Neural-network predictions (not calculations)

OsSi₂₂O₄₈P (C2) by ML-r2SCAN => electronic permittivity 2.52
MoCoMgO₄ (Imma) by ML-HSE06 => electronic permittivity 4.49
ZrNiSO₆ (P312) by ML-r2SCAN => electronic permittivity by r2SCAN 4.36
Al₉Sm₇SrO₂₅ (Cmce) by ML-r2SCAN+U and HSE06 => electronic permittivity 3.61
H₉C₈ (Pm) by ML-r2SCAN => electronic permittivity by r2SCAN 2.84
Zr₂O₆Te (P2₁) by ML-r2SCAN => electronic permittivity 4.73
C₁₃H₁₂N₄O₂S₂ (P1̄) by ML-r2SCAN => electronic permittivity by r2SCAN 3.22
AlTiK₂PO₇ (P31c) by ML-r2SCAN => electronic permittivity by r2SCAN 2.79
CeCrP₂O₈ (P3̄) by ML-HSE06 => electronic permittivity 3.27
CdSr₂Si₂O₇ (P4̄2₁m) by ML-HSE06 => electronic permittivity 2.80
Sr2Ta2O7 (Cmc21) by ML-HSE06 => electronic permittivity 3.92
TlBr (Cmcm) by ML-HSE06 => electronic permittivity 5.27
In₃Cd₂Zn₂Li₃Se₅S₅ (Pmc2₁) by ML-r2SCAN => electronic permittivity by r2SCAN 5.52
Cs₂UO₂Br₄ (dicesium uranyl tetrabromide) (P2₁/c) by ML-r2SCAN => electronic permittivity by r2SCAN 2.97
Mn₃Hg₂O₈ (C2/m) by ML-HSE06 => electronic permittivity 6.33
Li₂BaGeSe₂S₂ (C2) by ML-r2SCAN => electronic permittivity by r2SCAN 4.76
Nb₄LiK₃O₁₂ (P4mm) by ML-HSE06 => electronic permittivity 4.49
AlBeAgTe₃ (Cc) by ML-r2SCAN => electronic permittivity 7.66
Hf₂CuO₅ (C2/c) by ML-r2SCAN and HSE06 => electronic permittivity 4.24
Sr2MgAsP (Cmc21) by ML-HSE06 => electronic permittivity 7.04
LiFe₃S₂O₁₄H₆ (R3̄m) by ML-r2SCAN+U and HSE06 => electronic permittivity 3.15
SrPt(BO3)2 (R-3) by ML-r2SCAN => electronic permittivity 4.06
AgTmB₂H₃F₁₃ (P2₁/m) by ML-HSE06 => electronic permittivity 1.97
Ag₂Ba₂C₃O₉ (I2₁3) by ML-r2SCAN => electronic permittivity 2.99